| Formula | Space group | System | Theory | Remark | Result |
|---|---|---|---|---|---|
| amorphous ScWN (atomic ratio Sc:W:N = 41:28:31, mass density 2.477 g cm⁻³) | - | - | ML-r2SCAN+rVV10 | a learned potential made the glass | E-modulus 177 GPa |
| trigonal LiS2Tl | P-3m1 | - | ML-r2SCAN+rVV10 | - | shear elastic modulus 18.8 GPa |
| ScB12(100) with a Bi(0001) overlayer | - | - | ML-r2SCAN+rVV10 | this method failed a lab check | ideal work of separation 1.09 J m⁻² |
| NdCoSn3 | I4mm | - | ML-r2SCAN | 4f levels left out | estimated E_g 0.00 eV |
| SrGeO3/AgTaxNb1−xO3 (x = 0.5) heterostructure on a (001) Ba0.5Sr0.5Sn0.25Ti0.75O3 substrate | - | - | an ML model of a dielectric-dependent hybrid + SOC | this method failed a lab check | VBO (SrGeO3 − AgTa0.5Nb0.5O3) -0.47 eV |
| crystalline Mo3Sc on amorphous ZrO2 | - | - | ML-r2SCAN | a learned potential made the glass; this method failed a lab check | WF_eff 3.66 eV |
| Sn(101)/1L-phosphorene contact | - | - | ML-r2SCAN+rVV10 | - | unrelaxed work of adhesion 0.45 J m⁻² |
| TaSr on amorphous Al2O3 | - | - | ML-r2SCAN | a learned potential made the glass; this method failed a lab check | WF_eff 3.26 eV |
| hexagonal BeGeO3 | P63 | - | ML-r2SCAN, with HSE06's ε∞ | - | ε_s 6.37 |
| orthorhombic MnNbTa2W5 | Cmmm | neutral niobium-site vacancy (V_Nb), niobium chemical potential at its upper limit | ML-r2SCAN | - | defect formation enthalpy ΔH_f 3.77 eV |
| RbH | Fm-3m | at 300 K | ML-r2SCAN | - | lattice thermal conductivity κ_l in the absence of isotopic disorder 4.8 W m⁻¹ K⁻¹ |
| orthorhombic ScZn2Zr | Cmcm | - | ML-r2SCAN | - | B_0 95 GPa |
| RhSi/3C-SiC(001) interface | - | - | ML-r2SCAN with HSE06 band edges | this method failed a lab check | barrier height Φ_Bn 0.56 eV |
| tetragonal BaCu2O2 | I41/amd | - | ML-r2SCAN | - | hole eff. mass 1.63 mₑ |
| SrTl(110) with an Al(100) overlayer | - | - | ML-r2SCAN+rVV10 | this method failed a lab check | ideal work of separation 1.46 J m⁻² |
| orthorhombic Ga2LaPdPt2 | Cmmm | - | ML-r2SCAN | - | formation energy from the elements -0.96 eV atom⁻¹ |
| Hf(0001) coating on GaN(11−20) | - | - | ML-r2SCAN+rVV10 with HSE06 band edges | - | barrier height Φ_Bn 0.83 eV |
| SrNd2Fe2O7 | P42/mnm | - | ML-r2SCAN+U | - | B_0 158 GPa |
| Sc(ReO3)F | P21/m | - | ML-r2SCAN | - | estimated E_g 1.08 eV |
| P42/ncm AuI(001) on Pca21 PtGeSe(100) | - | - | ML-r2SCAN+rVV10 with HSE06 band edges | - | VBO (AuI − PtGeSe) 0.02 eV |
| CuInS2(110) with a RbLuS2(0001) overlayer | - | - | ML-r2SCAN+rVV10 | this method failed a lab check | ideal work of separation 0.31 J m⁻² |
| LaScO3/Ba0.5Sr0.5Hf0.25Ti0.75O3 on LaAl0.75Sc0.25O3(001) | - | - | an ML model of a dielectric-dependent hybrid + SOC | this method failed a lab check | CBO (Ba0.5Sr0.5Hf0.25Ti0.75O3 − LaScO3) -2.65 eV |
| CuGa2Si2 | P2/c | (010) surface | ML-r2SCAN | - | r2SCAN E_ad(OH) -0.83 eV |
| tetragonal AgFeGaNiY2 (001) surface | I4/mmm | - | ML-r2SCAN | - | surface formation energy 1.14 J m⁻² |
| orthorhombic strontium selenogallate | Cccm | neutral gallium-site vacancy (V_Ga), gallium chemical potential at its upper limit | ML-r2SCAN | - | defect formation enthalpy ΔH_f 4.37 eV |
| tetragonal copper tungsten sulfide | I-42m | interstitial hydrogen atom (H_i) | ML-r2SCAN+rVV10 with HSE06 band edges | further charges may be stable | acceptor level (0/1-) above E_v 2.04 eV |
| amorphous GePTe (atomic ratio Ge:P:Te = 25:34:41) | - | - | ML-r2SCAN+rVV10 | a learned potential made the glass | E-modulus 26.7 GPa |
| triclinic GaSb4 | P-1 | - | ML-r2SCAN | - | estimated E_g 0.00 eV |
| orthorhombic GaZn (010) surface | Cmcm | - | ML-PBEsol | - | surface formation energy 0.69 J m⁻² |
| ReO3-type tungstia (100) surface | - | from the bulk band edges | ML-r2SCAN | - | ionization energy 7.55 eV |
| tetragonal LaNiSi (112) surface | I41md | - | ML-RPBE | - | ΔE_ads(CH3) at the RPBE level 0.41 eV |
| tetragonal CuGa2SbTe2 | I-4m2 | - | ML-r2SCAN | - | formation energy from the elements -0.29 eV atom⁻¹ |